CrMo2Ir in I-4m2, tetragonal by ML-r²SCAN → shear modulus 118 GPa
Ba4Bi2I in I-42d, tetragonal by ML-r2SCAN+rVV10 → shear modulus 14.3 GPa